| Crystal | Space group | Theory | Result |
|---|---|---|---|
| Ag<sub>3</sub>Os<sub>2</sub>Ba<sub>8</sub> | C2/m, No. 12 | ML-DFT-r2SCAN | spin polarisation of current -1 % |
| PtTe<sub>4</sub> | P2<sub>1</sub>/c, No. 14 | ML-r2SCAN+rVV10 | volume 28.4 Å³ per atom |